| Compound | Functional | Remark | Density [g/cm³] |
|---|---|---|---|
| glassy In₀.₄₅Si₀.₃₃Zn₀.₁₃Zr₀.₀₉O₁.₆₄₅ | ML-r2SCAN+rVV10 | a learned potential made the glass | 5.1 |